Calculated results with some random noise added

monoclinic HfO2, W on Hf's site next to a vacancy of O; approximate HSE06; transition level above valence band (0/-1): 4.77 eV
alpha-Al2O3 [R-3c], complex of an extra O atom between lattice sites and Hf occupying one Al site at nearest-neighbour separation; approximate HSE06; (+1/-1) level measured from the valence band maximum: 3.74 eV
monoclinic ZrO2, first-neighbour pair formed by substitutional La on the Zr site and N substituting for O; approximate HSE06 (remark: the host may rearrange around La_Zr–N_O(+5); La_Zr–N_O(+5) may not be converged; the host may rearrange around La_Zr–N_O(+4)); thermodynamic charge transition level (+5/+4) from the valence band: 1.29 eV
silicon, interstitial F beside a Zn atom occupying a Si site; approximate HSE06; transition level above valence band (+1/0): 0.14 eV